Learned estimates of DFT results for possibly hypothetical materials (not calculations)

compound	space group	case	functional	remark	result
film of Os3Sr on a-Al2O3	-	-	ML-r²SCAN	a learned potential made the glass; this method failed a lab check	metal gate effective work function 3.30 eV
Sn-Bi-Nb-O glass (cation ratio Sn:Bi:Nb = 90:5:5)	-	-	ML-r2SCAN with HSE06's shift	a learned potential made the glass; this method failed a lab check	predicted Tauc optical gap 2.53 eV
gallium titanium oxide (Ga3TiO6)	Cmcm	(111) slab	ML-r²SCAN	-	E_surf 0.81 J/m2
As-S-Se glass (29 at.% S and 25 at.% Se, balance As)	-	-	ML-r²SCAN	a learned potential made the glass	dielectric constant κ (static) 10.1
CSb2Ta2	R-3m	-	ML-r2SCAN+rVV10	-	predicted energy gap 0.00 eV
ordered Ag2Ge0.75Si0.25TeS2	Cm	-	ML-r2SCANh	-	predicted energy gap 1.47 eV
Sn dissolved in Co (hcp) at 550 K	-	-	ML-r²SCAN	-	ΔG_seg at grain boundaries -0.57 eV
AgCoGeHgTe4	I-4	-	ML-r2SCANh	-	predicted energy gap 0.65 eV